Approximate values from a learned model for materials that may not exist

Mg$_2$Ag$_4$InSb (space group R-3m) was studied in ML-r2SCAN, where its longitudinal acoustic velocity equals 3.55 km/s. YCo$_2$RuSi (space group P4/mmm) was studied in ML-r2SCAN, where its longitudinal acoustic velocity equals 5.71 km/s. NdHoO$_3$ (space group C2/m) was studied in ML-r2SCAN, where its longitudinal acoustic velocity equals 5.40 km/s. Within ML-r2SCAN, CeWSi$_2$ (space group P-1) is found to have a longitudinal acoustic velocity of 5.22 km/s. Within ML-r2SCAN, KLaMo$_2$O$_8$ (space group C2/m) is found to have a longitudinal acoustic velocity of 4.50 km/s. MgAuZn$_4$Ge$_2$ (space group R-3m) was studied in ML-r2SCAN, where its longitudinal acoustic velocity equals 3.72 km/s. Within ML-r2SCAN, HfY5Al4 (space group P4/mmm) is found to have a longitudinal acoustic velocity of 4.80 km/s. Within ML-r²SCAN+rVV10, Sc2Sn15Te16Se7 (space group R-3m) is found to have a longitudinal acoustic velocity of 3.08 km/s.